Learned estimates of DFT results for possibly hypothetical materials (not first-principles results).

Within ML-r2SCAN, the PrAsSe (102) surface (space group P4/nmm) is found to have a work function φ of 4.17 eV.

Within ML-r2SCAN, ordered LaGe1.5Sn0.5 (space group R-3m) is found to have a plasma energy ħω_p of 4.31 eV.

Within ML-HSE06, a native oxygen interstitial in ordered Mg0.125Zn0.875O (space group P3m1) (remark: further charges may be stable) is found to have a (1+/0) level relative to the valence band maximum of 0.56 eV.

A europium atom occupying a platinum lattice site in Ta2Pt3Se8 (space group Pbam) was studied in ML-r2SCAN with HSE06 band edges (remark: further charges may be stable), where its (1+/0) level relative to the valence band maximum equals 0.76 eV.

amorphous 27.9Ga2O3-27.1Nb2O5-45HfO2 (mol%) was studied in ML-r2SCAN with HSE06's shift (remark: a learned potential made the glass; this method failed a lab check), where its predicted Tauc optical gap equals 4.39 eV.

Within ML-r2SCAN with hybrid band edges, a-B0.9Ta0.1O1.6 on ML MoSe2 (remark: a learned potential made the glass; this method failed a lab check) is found to have a conduction band offset (CBO, B0.9Ta0.1O1.6 relative to MoSe2) of 2.10 eV.

WN(0001) (P-6m2) on top of YCo5(0001) (P6/mmm) was studied in ML-r2SCAN+rVV10 (remark: this method failed a lab check), where its work of separation equals 6.19 J/m2.

Sr10O(VO4)6 (space group P-6) was studied in ML-r2SCAN, where its shear modulus equals 29.6 GPa.

amorphous In63Al26Zn11 oxide was studied in ML-r2SCAN+rVV10 (remark: a learned potential made the glass), where its ρ equals 5.91 g/cm^3.

Mn5Si4O18 (space group P-421m) was studied in ML-r2SCAN, where its bulk modulus K equals 237 GPa.

Within ML-r2SCAN+rVV10, HgYAgS3 (space group P21/m) is found to have an enthalpy of formation of -1.04 eV atom⁻¹.

Within ML-r2SCAN, amorphous 71SiO2-23.2B2O3-5.8K2O (mol%) (remark: a learned potential made the glass) is found to have a low-frequency dielectric constant of 4.26.

a film of ErPt2 on O-terminated diamond(111) was studied in ML-r2SCAN, where its energy per unit interface area equals -3.63 J/m2.

CuAlSi2As4 (space group P-1) was studied in ML-r2SCAN, where its static dielectric constant ε_0 equals 13.1.

ScZr2VO6 (space group R3) was studied in ML-r2SCAN+U (remark: without LO-TO splitting), where its highest optical phonon frequency at Γ equals 634 1/cm.

An isolated Se solute atom in Cr (space group Im-3m) was studied in ML-r2SCAN, where its enthalpy of solution from the pure element equals 1.61 eV.

CaYCrTiO6 (space group P21) was studied in ML-r2SCAN+U, with HSE06's ε∞, where its static dielectric constant ε_0 equals 26.0.

Na2HfBr6 (space group P21/c) was studied in ML-r2SCAN+rVV10, where its effective mass of holes equals 2.92 m_0.

HfOs4Se3S7 (space group P21/m) was studied in ML-r2SCAN (remark: without LO-TO splitting), where its highest optical phonon frequency at Γ equals 434 1/cm.

Within ML-HSE06, Na14Mn2O9 (space group P-3) is found to have a predicted E_gap of 1.96 eV.

Within ML-r2SCAN with HSE06 band edges, a sodium atom occupying an yttrium lattice site in SrY2Si3O10 (space group P-1) (in the growth limit that most favours this defect) (remark: further charges may be stable) is found to have a defect formation energy E^f for a mid-gap Fermi level of 0.06 eV.

Within ML-r2SCAN+rVV10, amorphous Si0.74In0.26O1.337N0.355 (remark: a learned potential made the glass) is found to have a ρ of 3.60 g/cm^3.

Sc2GeO4(CO3) (space group P-1) was studied in ML-r2SCAN, where its static dielectric constant ε_0 equals 13.2.

amorphous Cu64Ta26Hf10 was studied in ML-r2SCAN (remark: a learned potential made the glass; the modulus is about 15% above a fully relaxed glass's), where its Young's modulus equals 111 GPa.